Estimates, from a fitted model

Columns: ML-estimated volume per atom [Å³/atom]; ML-estimated bulk modulus B [GPa]; ML-estimated heat of formation [eV atom⁻¹]; ML-estimated hardness [GPa]; ML-estimated Young's modulus [GPa]
Rb2Ga2As2S9: 26.5 19.4 -0.75 1.56 29
RbTaB2O6: 13.60 56 -2.79 6.7 90
Hf2InSbN2: 17.39 105 -1.09 6.9 140
monoclinic Sr2H2S2O7 [P21/c]: 12.88 47.7 -2.11 2.10 58
CsNiC3Se3N3: 22.9 13.8 0.03 2.05 20
TmFe4Co3S12: 16.44 89 -0.75 4.51 120
Ga4Ti3O12: 10.90 174 -2.70 9.6 220
Y2GeCl4O19: 13.87 40.9 -0.93 2.17 51
Mn2PI2: 27.3 24.8 -0.57 1.83 35
Ta0.9Nb0.1Cl4: 25.0 17.7 -1.47 1.61 27
Pb2SbOSeI3: 31.6 23.2 -0.69 0.69 28
I0.96H0.04: 42.3 8.1 0.04 0.447 12
SrAg2GeSe4: 25.3 40.6 -0.77 1.50 40
Cl2H6O10Pb: 11.35 24.4 -0.58 0.97 27
Gd2S2CN2: 18.82 78 -1.59 3.93 69
Ba3WBr2O5: 21.7 41.9 -2.82 2.48 50